Estimates for ideal, clean interfaces

R-3m Ti8C5(01-12) on Fm-3m LiI(100); ML-estimated r2SCAN+rVV10 (remark: this method failed a lab check: work of separation); W<sub>sep</sub>: 0.55 J m⁻²
Fd-3m SrPd<sub>2</sub>(111) on a P3<sub>1</sub>21 GaAsO<sub>4</sub>(01-12) substrate; ML-estimated r2SCAN+rVV10 (remark: this method failed a lab check: work of separation); W<sub>sep</sub>: 1.76 J m⁻²
P-3m1 Ta<sub>2</sub>C(01-11) on a Pnma Ru<sub>4</sub>Si<sub>3</sub>(001) substrate; ML-estimated r2SCAN+rVV10; W<sub>sep</sub>: 4 J m⁻²
P4/mmm PdHg(101) on C2/m Nb6C5(110); ML-estimated r2SCAN+rVV10; W<sub>sep</sub>: 2.49 J m⁻²
Pm-3m ZrRh3(110) on Fm-3m LiF(100); ML-estimated r2SCAN+rVV10 (remark: this method failed a lab check: work of separation); W<sub>sep</sub>: 0.87 J m⁻²
P6<sub>4</sub>22 TaSi<sub>2</sub>(0001) on a R-3c Ga<sub>2</sub>O<sub>3</sub>(0001) substrate; ML-estimated r2SCAN+rVV10 (remark: this method failed a lab check: work of separation); W<sub>sep</sub>: 1.79 J m⁻²
Fm-3m Au(111) on a Cmcm V<sub>2</sub>B<sub>3</sub>(010) substrate; ML-estimated r2SCAN+rVV10; W<sub>sep</sub>: 3.55 J m⁻²
P6<sub>3</sub>/mmc Hf(0001) on a P4/nmm LaCuOSe(100) substrate; ML-estimated r2SCAN+rVV10 (remark: this method failed a lab check: work of separation); W<sub>sep</sub>: 2.29 J m⁻²
Fd-3m LaMg<sub>2</sub>(100) on a F-43m TbNiSb(110) substrate; ML-estimated r2SCAN+rVV10 (remark: this method failed a lab check: work of separation); W<sub>sep</sub>: 1.97 J m⁻²
I4/mcm Zr<sub>2</sub>Si(101) on a P6<sub>3</sub>mc GaN(10-10) substrate; ML-estimated r2SCAN+rVV10 (remark: this method failed a lab check: work of separation); W<sub>sep</sub>: 2.74 J m⁻²
P3<sub>1</sub>12 V<sub>6</sub>C<sub>5</sub>(0001) on a Pm-3m TiRu(111) substrate; ML-estimated r2SCAN+rVV10; W<sub>sep</sub>: 5.13 J m⁻²
P6/mmm LaGa<sub>2</sub>(0001) on a P6<sub>3</sub>/mmc Hf<sub>3</sub>Al<sub>3</sub>C<sub>5</sub>(0001) substrate; ML-estimated r2SCAN+rVV10; W<sub>sep</sub>: 2.34 J m⁻²
Al(111)/La<sub>2</sub>SiO<sub>5</sub>(−101); ML-estimated r2SCAN+rVV10 (remark: this method failed a lab check: a work of adhesion's change between two substrates); W<sub>sep</sub>: 1.04 J m⁻²
Fd-3m Co3O4(111) on Fm-3m Li2O(111); ML-estimated r2SCAN+rVV10; W<sub>sep</sub>: 1.78 J m⁻²
Cmcm HfGe2(010) on P-31c Ti6O(10-10); ML-estimated r2SCAN+rVV10; W<sub>sep</sub>: 3.63 J m⁻²
Fd-3m YPt2(110) on F-43m InSb(110); ML-estimated r2SCAN+rVV10 (remark: this method failed a lab check: work of separation); W<sub>sep</sub>: 2.06 J m⁻²
Fm-3m HfC(100) on an I4/mmm Na<sub>4</sub>OI<sub>2</sub>(001) substrate; ML-estimated r2SCAN+rVV10 (remark: this method failed a lab check: work of separation); W<sub>sep</sub>: 0.37 J m⁻²
P-6m2 TaN(10-10) on a Cmcm NiB(110) substrate; ML-estimated r2SCAN+rVV10; W<sub>sep</sub>: 2.13 J m⁻²
R-3m B<sub>13</sub>C<sub>2</sub>(0001) on a Fddd TiSi<sub>2</sub>(010) substrate; ML-estimated r2SCAN+rVV10; W<sub>sep</sub>: 3.43 J m⁻²
P6<sub>3</sub>/mmc Co(0001) on a Pmmn RuB<sub>2</sub>(001) substrate; ML-estimated r2SCAN+rVV10; W<sub>sep</sub>: 2.98 J m⁻²
Li(110) on TaN(10−10) (tungsten carbide structure); ML-estimated r2SCAN+rVV10 (remark: this method has passed no lab check, and failed one on pairs that react); W<sub>sep</sub>: 2.1 J m⁻²
Fm-3m Co<sub>2</sub>FeAl(110) on a R32 Ni<sub>3</sub>Se<sub>2</sub>(10-11) substrate; ML-estimated r2SCAN+rVV10; W<sub>sep</sub>: 2.12 J m⁻²
F-43m AlP(111)A on a R-3m KHoS<sub>2</sub>(0001) substrate; ML-estimated r2SCAN+rVV10; W<sub>sep</sub>: 0.34 J m⁻²
Pm-3m YZn(100) on a Pm-3m LaPb<sub>3</sub>(110) substrate; ML-estimated r2SCAN+rVV10; W<sub>sep</sub>: 2.19 J m⁻²